# Output of a DFT surrogate for real and hypothetical materials

Formula, Space group, Theory, Predicted band gap [eV]
Ru3Bi2Cu4O7, #2, ML-HSE06, 0.1
NaK2PH2, #4, ML-HSE06, 2.4
BiSbTeS2, Pnma, ML-HSE06, 1.3
TaK2CsPo4, #121, ML-HSE06, 1.6